Rough figures, taken from calculations and perturbed at random.

The approximate HSE06 result for the metastable (2-/-) thermodynamic transition level above the valence band edge of La on Hf's site next to Lu on Hf's site in monoclinic HfO2 (P21/c) is 1.24 eV.
We consider Sn on Hf's site next to Sn on Hf's site in monoclinic HfO2 (P21/c), for which the approximate HSE06 metastable (2-/-) thermodynamic transition level below the conduction band edge is 1.35 eV.
The approximate r²SCAN (VASP, relaxed, force limit: 0.01) value of the electron Schottky barrier shift ΔφBn for P in a void of the film (site 1, with 1 Ti, 2 Ge and 4 Si as neighbours) at a contact of amorphous Ti0.50(Si,Ge)0.50 on Si0.5Ge0.5, sample 14 is 0.0 eV.
The approximate r2SCAN ΔE relative to the closest pair (lowest found, q = +2, d = 4.92 Å) for F on O's site next to F on O's site in ZrSiO4 (I41/amd) is about -0.11 eV.
With approximate HSE06, the complex binding energy (neutral defects, isolated defects minus complex) for a germanium–vacancy defect pair (Ge_Si–Vac_Si) in β-N4Si3 (remark: Ge_Si–v_Si can rearrange into a lower defect; v_Si can rearrange into a lower defect) is -0.03 eV.
As for He migration by the interstitial mechanism in WSe2 (P63/mmc, bulk 2H, charge 0), the migration energy in the (0 0 1) plane with approximate r2SCAN comes out at 1.07 eV.
For the Al0.8125In0.1875P/AlSb0.125P0.875 heterojunction grown on GaAs(001), we find the approximate HSE06+SOC Ev(In0.1875Al0.8125P) - Ev(AlP0.875Sb0.125) to be about -0.28 eV.
For reference, the approximate r2SCAN energy of segregation from the silicon interior to the interface for N in place of Ge or Si at the interface of Si on Si0.75Ge0.25(001) (1.66×10¹⁴ per cm²) (remark: another sort of site lies lower; the alloy is an ordered stand-in; a nearly equal site gives another shift) is -0.1 eV.
Result for a nitrogen–silicon defect pair (N_O–Si_Hf) in ordered Hf0.5Zr0.5O2 (No. 7, an ordered alloy), approximate HSE06 level, complex binding energy (neutral defects, isolated defects minus complex): 1.2 eV.
The approximate HSE06 data give the complex binding energy (EF at the CBM, isolated defects minus complex) for a magnesium–silicon defect pair (Mg_Zn–Si_Zn) in OZn as -0.03 eV.
With approximate HSE06, the migration energy in the (0 0 1) plane for Ge migration by the interstitial mechanism in GaN (P63mc, wurtzite, charge +4) (remark: In r2SCAN a form with the displaced host atom further from the guest, or the host further rearranged, lies up to 0.5 eV below the lowest compact form) is about 1.9 eV.
We consider Hf on Si's site in alpha-quartz SiO2 (P3221) (remark: at or just beyond a band edge in HSE06), for which the approximate HSE06 (-/0) thermodynamic transition level below the conduction band edge is about 0.16 eV.
Applied to Zr on Sc's site next to a vacancy of Sc in cubic Sc2O3 (Ia-3), approximate r2SCAN gives the metastable (-/0) thermodynamic transition level above the valence band edge as 0.82 eV.
We consider the vanadium–vacancy pair moving on the silver sublattice in Ag, for which the approximate r2SCAN max. ETS over solute jumps is about 0.6 eV.
We report the approximate r²SCAN+rVV10 separation work for tetragonal Pd4Se(100) on top of cubic CdTe(110) (remark: this method failed a lab check: work of separation) as about 1.9 J/m².
Within approximate r2SCAN, the max. ETS over solute jumps for the zinc–vacancy pair moving on the calcium sublattice in CaF2 (No. 225, fluorite-type, charge state -2) comes to about 0.91 eV.
For tetragonal Mo5Ge3(100) deposited on tetragonal Ba4As2O(001) (remark: this method failed a lab check: a barrier's change between two metals on one substrate), approximate r²SCAN+rVV10 with HSE06 band edges gives the hole Schottky barrier as 0.43 eV.
At the approximate HSE06 level, the complex binding energy (EF at the CBM, isolated defects minus complex) for a gallium–sulfur defect pair (Ga_As–S_As) in AsGa is 1.00 eV.
